Rough figures, taken from calculations and perturbed at random.

For Fm-3m Co(100) on F-43m GaP(100) (remark: this method failed a lab check: work of separation), the approximate r2SCAN+rVV10 work per unit area to separate the interface into two free surfaces is about 2.65 J/m².
Note on Nb2O5(100) with a Pt(111) overlayer (remark: this method failed a lab check: a work of adhesion's change between two substrates): reversible work per unit area to separate the interface into two free surfaces with approximate r2SCAN+rVV10 is about 1.17 J/m².
Turning to Rb2PbCl6(111) (Fm-3m) covered by Sb(0001) (R-3m) (remark: this method failed a lab check: work of separation), the approximate r2SCAN+rVV10 work per unit area to separate the interface into two free surfaces amounts to about 0.86 J/m².
What does approximate r2SCAN+rVV10 give for the work per unit area to separate the interface into two free surfaces of CaF2(111) (Fm-3m) covered by Tm(10-11) (P6_3/mmc) (remark: this method failed a lab check: work of separation)? 1.04 J/m².
If approximate r2SCAN+rVV10 is used for Zn(0001) (P6_3/mmc) covered by BaAg5(0001) (P6/mmm), the resulting work per unit area to separate the interface into two free surfaces is about 1.37 J/m².
For a system consisting of InN(11-20) (P6_3mc) covered by PtCoO2(01-12) (R-3m) (remark: this method failed a lab check: work of separation), the approximate r2SCAN+rVV10 work per unit area to separate the interface into two free surfaces is 1.39 J/m².
The approximate r2SCAN+rVV10 work per unit area to separate the interface into two free surfaces for BiFeO3(11-20) (R3c) covered by HfRu(110) (Pm-3m) (remark: this method failed a lab check: work of separation) is about 3.85 J/m².
Checked the approximate r2SCAN+rVV10 work per unit area to separate the interface into two free surfaces for InPO4(010) (Cmcm) covered by MgBr2(0001) (P-3m1) and got about 0.31 J/m².
This section concerns the GePSe homobilayer (remark: this method failed a lab check: work of separation), whose energy per unit area required to separate the layers in approximate r2SCAN+rVV10 is 0.50 J/m².
Going by approximate r2SCAN+rVV10, the work per unit area to separate the interface into two free surfaces for BeTe(110) (F-43m) covered by KAs(001) (P2_12_12_1) should be about 0.0 J/m².
